{"compound": "MnBe₃", "space_group": "I4/mmm", "method": "ML-r²SCAN", "reflectance (633 nm) [%]": 51.3}
{"compound": "V₂ReCo", "space_group": "Fm3̄m", "method": "ML-r²SCAN", "reflectance (633 nm) [%]": 58.1}
{"compound": "RhCu4Au3", "space_group": "I4/mmm", "method": "ML-r²SCAN", "reflectance (633 nm) [%]": 67.7}
{"compound": "TaNb₃Ga₄Cu₂Ge₂", "space_group": "P1̄", "method": "ML-r²SCAN", "reflectance (633 nm) [%]": 51.0}